Within ML-DFT-r2SCAN, Sc2Nb2F13 in P-1, triclinic (at 300 K) is found to have a lattice thermal conductivity without isotope scattering of 2.15 W/(m K).
Within ML-DFT-r2SCAN, NiCr2S4 in C2/m, monoclinic (at 300 K) is found to have a lattice thermal conductivity without isotope scattering of 6.8 W/(m K).
W4SeS3I4 in P2/m, monoclinic (at 300 K) was studied in ML-DFT-r2SCAN, where its lattice thermal conductivity without isotope scattering equals 5.2 W/(m K).
Within ML-DFT-r2SCAN, SrCa3Se4 in P-3m1 (at 300 K) is found to have a lattice thermal conductivity without isotope scattering of 7.8 W/(m K).
Within ML-r²SCAN+rVV10, IrSbS in Pm, monoclinic (at 300 K) is found to have a lattice thermal conductivity without isotope scattering of 24.4 W/(m K).
Zn2MoO5 in C2/c (temperature: 300) was studied in ML-DFT-r2SCAN, where its isotopically pure average lattice thermal conductivity at 300 K (r2SCAN, BTE) equals 1.68 W/(m K).
Within ML-DFT-r2SCAN, BaF2 in Pnma (at 300 K) is found to have a lattice thermal conductivity without isotope scattering of 1.68 W/(m K).
Within ML-DFT-r2SCAN, CoSbO4 in Cmmm (temperature: 300) is found to have an isotopically pure average lattice thermal conductivity at 300 K (r2SCAN, BTE) of 52 W/(m K).
Within ML-DFT-r2SCAN, Ta2Pd2InSb in I-42d, tetragonal (at 300 K) is found to have a lattice thermal conductivity without isotope scattering of 11.1 W/(m K).
Within ML-DFT-r2SCAN, BaMgHf2Se2O12 in P312 (temperature: 300) is found to have an isotopically pure average lattice thermal conductivity at 300 K (r2SCAN, BTE) of 3.5 W/(m K).
Ba4Sm2ScBS10 in Cm, monoclinic (at 300 K) was studied in ML-r²SCAN+rVV10, where its lattice thermal conductivity without isotope scattering equals 1.19 W/(m K).
Within ML-DFT-r2SCAN, Ag2CdSiSe4 in I-4, tetragonal (at 300 K) is found to have a lattice thermal conductivity without isotope scattering of 0.40 W/(m K).